Estimates, from a fitted model

For each compound: ML-estimated ε_∞; ML-estimated volume per atom [Å^3]; ML-estimated thermal conductivity [W/(m K)]; ML-estimated highest zone-center phonon frequency [cm-1]
InCl3, 3.16 27 1.7 309
AlY3O6 (R-3), 3.54 13.2 5.4 720
Tl2Fe3PdSeS4, 8.9 22 1.5 398
Cu3SrSi4O12, 3.03 11.8 3.4 1055
Mg2GaBrN2, 4.14 15.8 5.9 728
NiS0.92O0.08, 11.7 13.8 9 396
P2SO7, 2.62 13.2 3.6 1385
SnAs2Se6, 10.3 26 1.3 274